{"formula": "CaO(100) covered by Pt(100)", "xc": "ML-r2SCAN+rVV10 with HSE06 band edges", "remark": "this method failed a lab check", "Schottky barrier Φ_n [eV]": 2.9}